Neural-network predictions for possibly hypothetical materials

Crystal & Symmetry & Case & Functional & Remark & Result \\
\hline
interface of InAs$_{0.125}$P$_{0.875}$ with AlAs$_{0.0625}$Sb$_{0.9375}$ grown on InP(001) & - & - & ML-HSE06 + spin-orbit coupling & this method failed a lab check & valence band lineup (InAs$_{0.125}$P$_{0.875}$ measured from AlAs$_{0.0625}$Sb$_{0.9375}$) -0.8 eV \\
Ba$_{3}$Ge$_{2}$N$_{6}$Ra$_{2}$ & No. 12 & (10-1) surface & ML-r2SCAN & - & surface energy γ 0.5 J/m² \\
Ce$_{2}$NiRh$_{3}$ & No. 166 & Ce vacancy hopping, path: the easiest & ML-r²SCAN on a learned potential's paths & - & diffusion barrier 1.2 eV \\
Ca$_{3}$MoO$_{6}$ & No. 12 & (001) surface, from the bulk band edges & ML-HSE06 & - & ionization potential 5.8 eV \\
AsCoGeO$_{6}$ & No. 15 & - & ML-r²SCAN+U & - & B$_{0}$ 195 GPa \\
CO$_{6}$S$_{2}$Sn$_{2}$ & No. 62 & - & ML-r2SCAN & - & E$_{f}$ -1.2 eV atom⁻¹ \\
Pm-3m BaSnO3(110) on R-3m KPrO2(10-14) & - & - & ML-r²SCAN+rVV10 with HSE06 band edges & 4f levels left out & valence band lineup (BaSnO$_{3}$ measured from KPrO$_{2}$) -1.8 eV \\
TlSbTe$_{2}$(10-14) with an Al(110) overlayer, lattice match 3 & - & - & ML-r²SCAN+rVV10 with HSE06 band edges & this method failed a lab check & E$_{c}$ − E$_{F}$ at the interface -0.1 eV \\